Q: What does ML-DFT (r2SCAN) give for Ga and Mg on each other's sites in Mg6Ga5N (R-3c) (charge: 0)?
A: The formation energy of a pair of neighbouring anti-site defects is 0.86 eV.

Task: estimate the ML-r²SCAN+rVV10 result for a single Te ↔ V site swap in monoclinic Cr2 Te4 V1 (#8) (charge: 0).
Answer: formation energy of a pair of neighbouring anti-site defects 4.27 eV

Q: What does ML-r²SCAN+rVV10 give for a single Hf ↔ Sn site swap in orthorhombic Hf1 Sn1 Te3 (#62) (charge: 0)?
A: The formation energy of a pair of neighbouring anti-site defects is 2.19 eV.

Q: What does ML-DFT (r2SCAN) give for Rh and Sn on each other's sites in CrRhSn (P-62c) (charge: 0)?
A: The formation energy of a pair of neighbouring anti-site defects is 1.69 eV.

Task: estimate the ML-DFT (r2SCAN) result for a single Cu ↔ Si site swap in orthorhombic Cu4 Si4 Zr3 (#71) (charge: 0).
Answer: formation energy of a pair of neighbouring anti-site defects 1.18 eV

Task: estimate the ML-DFT (r2SCAN) result for La and I on each other's sites in La3IO8 (Cmcm) (charge: 0).
Answer: formation energy of a pair of neighbouring anti-site defects 3.69 eV

Q: What does ML-DFT (r2SCAN) give for a single Mn ↔ Ge site swap in orthorhombic Gd1 Ge6 Mn6 (#38) (charge: 0)?
A: The formation energy of a pair of neighbouring anti-site defects is 2.00 eV.

Q: What does ML-DFT (r2SCAN) give for a single Si ↔ Li site swap in tetragonal As1 Cd2 Li3 Si1 (#115) (charge: 0)?
A: The formation energy of a pair of neighbouring anti-site defects is 1.74 eV.

Q: What does ML-r²SCAN+rVV10 give for S and Ga on each other's sites in Ga7S10 (R32) (charge: 0)?
A: The formation energy of a pair of neighbouring anti-site defects is 3.66 eV.

Q: What does ML-r²SCAN+rVV10 give for a single Se ↔ Gd site swap in rhombohedral Gd1 Se2 Te4 (#166) (charge: 0)?
A: The formation energy of a pair of neighbouring anti-site defects is 1.71 eV.

Q: What does ML-DFT (r2SCAN) give for a single V ↔ Tc site swap in tetragonal Hf2 Nb7 Tc1 V2 (#123) (charge: 0)?
A: The formation energy of a pair of neighbouring anti-site defects is -0.17 eV.

Q: What does ML-DFT (r2SCAN) give for a single Ni ↔ Ca site swap in orthorhombic As2 Ca2 Ni1 (#36) (charge: 0)?
A: The formation energy of a pair of neighbouring anti-site defects is 2.92 eV.